film of Cd (0001) on CaSnO3 (001)
functional: ML-r²SCAN+rVV10
remark: this method failed a lab check
work of separation: 0.78 J/m²

film of Bi (0001) on RuO2 (110)
functional: ML-r²SCAN+rVV10
remark: this method failed a lab check
work of separation: 1.13 J/m²